Properties predicted by machine learning for known or invented materials (not calculations):

Calculations on AsHf4N10Si4Ta (I4) with ML-r2SCAN meta-GGA yield an elastic modulus c44 of 75.3 GPa.

With ML-r2SCAN meta-GGA, we obtain for As6NbSc (P4/mmm) an elastic modulus c44 of 46.7 GPa.